Properties predicted by machine learning for real and hypothetical materials

When MgThN2 (space group #156) is calculated with ML-r²SCAN, the energy difference between the first and second conduction bands is 1.40 eV.